Estimated by a model fitted to DFT

Q: What does ML-r2SCAN+rVV10 give for the cubic ZrRu(100)/orthorhombic HfGeTe4(010) interface (remark: this method failed a lab check: work of separation)?
A: The work of separation is 2.47 J/m².